rock salt-type potassium chloride (001) with a lead (111) overlayer by ML-r2SCAN+rVV10 (remark: this method failed a lab check) => work of separation 0.2 J/m²
Mo(110) on Nb2C(01−11) (anti-CdI2 structure) by ML-r2SCAN+rVV10 (remark: this method failed a lab check) => work of separation 4.5 J/m²
CuAl2-type ditantalum silicide (112) with a copper (001) overlayer by ML-r2SCAN+rVV10 (remark: this method failed a lab check) => work of separation 3.7 J/m²
B-type pentoxide-type niobium pentoxide (100) with a gold (001) overlayer by ML-r2SCAN+rVV10 (remark: this method failed a lab check) => work of separation 0.6 J/m²
silicon nitride (10−10) (β-silicon nitride type) with a CuPd (110) overlayer by ML-r2SCAN+rVV10 (remark: this method failed a lab check) => work of separation 2.3 J/m²
Zn(0001) on SrO(110) (rock salt structure) by ML-r2SCAN+rVV10 (remark: this method failed a lab check) => work of separation 1.3 J/m²
SnO2-terminated cubic perovskite-type barium stannate (001) with a copper (111) overlayer by ML-r2SCAN+rVV10 (remark: this method failed a lab check) => work of separation 1.6 J/m²
Pd-terminated delafossite-type PdCoO2 (0001) with a bismuth (0001) overlayer by ML-r2SCAN+rVV10 (remark: this method failed a lab check) => work of separation 2.5 J/m²